Compound & Symmetry & System & Functional & Remark & Result \\
\hline
BaSi on top of AlGaAs₂(001) & - & - & ML-r2SCAN & - & interface energy -0.6 J/m² \\
RuAgF₆ (0 0 1) & No. 2 & - & ML-r2SCAN & - & surface energy 0.1 J/m2 \\
Al₀.₉₃₇₅In₀.₀₆₂₅As–Ga₀.₉₃₇₅In₀.₀₆₂₅As heterointerface on GaAs(001) & - & - & ML-HSE06 + SOC & this method failed a lab check & hole barrier from the first layer into the second -0.5 eV \\
Fe₂InHf & No. 225 & - & ML-r2SCAN & - & plasma frequency 3.2 eV \\
Tl₂Rh₅ & No. 156 & single Rh ↔ Tl site swap, charge: 0 & ML-r2SCAN & - & energy to exchange two nearby atoms 0.5 eV \\
cubic Mo₃Ge(100)/orthorhombic ZnSiN₂(120), coincidence cell 2 & - & - & ML-r²SCAN+rVV10 with HSE06 band edges & this method failed a lab check & electron barrier 2.3 eV \\
Y₃BaTe₃IF₄ & No. 156 & - & ML-r²SCAN+rVV10 & - & formation energy -3.0 eV/atom \\
monoclinic Ni₃Sn₄(001)/cubic CaS(100) & - & - & ML-r²SCAN+rVV10 with HSE06 band edges & this method failed a lab check & electron barrier 1.1 eV \\
VFe15P64 & C2 & Fe migration by the vacancy mechanism, charge: 3, path: the easiest & ML-r²SCAN+rVV10 on a learned potential's paths & - & migration barrier 3.3 eV \\
glassy Si₀.₅₄Ca₀.₂La₀.₁₆B₀.₁O₀.₉₂₄N₀.₄₉₇ & - & - & ML-r²SCAN with HSE06's shift & a learned potential made the glass; this method failed a lab check & estimated Tauc gap 4.8 eV \\
Sn-ended SrSnO₃(010)/CoAl(110) interface & - & - & ML-r²SCAN+rVV10 with HSE06 band edges & - & electron barrier 0.6 eV \\
MoIr₃ on top of 3C-SiC(110) & - & - & ML-r²SCAN with HSE06 band edges & this method failed a lab check & electron barrier 0.7 eV \\
InGeSe & No. 166 & N incorporated on the Se sublattice (N_Se) & ML-r²SCAN+rVV10 with HSE06 band edges & further charges may be stable & transition level above valence band (0/-1) 0.0 eV \\
P63mc InN(10-10) on F-43m InSb(111)A & - & - & ML-r²SCAN+rVV10 & this method failed a lab check & work of separation 1.5 J/m² \\
melt-quenched amorphous Nb (2.745 g/cm3) & - & - & ML-r²SCAN+rVV10 & a learned potential made the glass & Young's modulus 141 GPa \\
amorphous Ga78In12Zn5Sn5 oxide & - & - & ML-r2SCAN & a learned potential made the glass & static dielectric constant 12 \\